Machine-learning estimates, not calculations

When P-3m1 MgBr2(0001) on R-3m KPrTe2(0001) is calculated with ML-predicted r2SCAN+rVV10, the ideal work of separation is 0.17 J/m².
When the Ba2CaWO6(110) (I4/m)/ZnTe(100) (F-43m) interface is calculated with ML-predicted r2SCAN+rVV10, the ideal work of separation is 1.19 J/m².
When K(110) bonded to V-terminated V2AlC(0001) is calculated with ML-predicted r2SCAN+rVV10 (remark: this method has passed no lab check, and failed one on pairs that react), the ideal work of separation is 1.04 J/m².
When the Pb(111) (Fm-3m)/NbP(001) (I4_1md) interface is calculated with ML-predicted r2SCAN+rVV10, the ideal work of separation is 2.55 J/m².
We ran ML-predicted r2SCAN+rVV10 on the Rh2P(110) (Fm-3m)/Sc2C(0001) (P-3m1) interface and found that its ideal work of separation is 3.66 J/m².
When the LuS(100) (Fm-3m)/TaN(10-11) (P-62m) interface is calculated with ML-predicted r2SCAN+rVV10, the ideal work of separation is 2.25 J/m².
We ran ML-predicted r2SCAN+rVV10 on Cmc21 MoP2(111) on P63/mcm Hf5Si3(10-11) and found that its ideal work of separation is 3.15 J/m².
When Pt(111) bonded to LiF(110) is calculated with ML-predicted r2SCAN+rVV10 (remark: this method failed a lab check: a work of adhesion's change between two substrates), the ideal work of separation is 0.62 J/m².
We ran ML-predicted r2SCAN+rVV10 on I4/mmm Ca4Bi2O(001) on P213 ZrOS(110) and found that its ideal work of separation is 0.72 J/m².
We ran ML-predicted r2SCAN+rVV10 on the Be2C(111) (Fm-3m)/MgTiO3(0001) (R-3) interface and found that its ideal work of separation is 1.97 J/m².
When P4/mcc NbTe4(100) on P-3m1 MgI2(0001) is calculated with ML-predicted r2SCAN+rVV10 (remark: this method failed a lab check: work of separation), the ideal work of separation is 0.21 J/m².
When R-3m PtCoO2(0001) on R-3c Zr3O(0001) is calculated with ML-predicted r2SCAN+rVV10, the ideal work of separation is 6.95 J/m².
When the TaC(100) (Fm-3m)/CsBr(110) (Pm-3m) interface is calculated with ML-predicted r2SCAN+rVV10 (remark: this method failed a lab check: work of separation), the ideal work of separation is 0.48 J/m².
When the TaIr3(100) (Pm-3m)/RbAu(110) (Pm-3m) interface is calculated with ML-predicted r2SCAN+rVV10 (remark: this method failed a lab check: work of separation), the ideal work of separation is 1.84 J/m².
We ran ML-predicted r2SCAN+rVV10 on Fd-3m LuRh2(100) on I222 Ag2BaSnSe4(001) (remark: this method failed a lab check: work of separation) and found that its ideal work of separation is 2.43 J/m².
We ran ML-predicted r2SCAN+rVV10 on the LiI(100) (Fm-3m)/Ca3BiN(100) (Pm-3m) interface and found that its ideal work of separation is 0.73 J/m².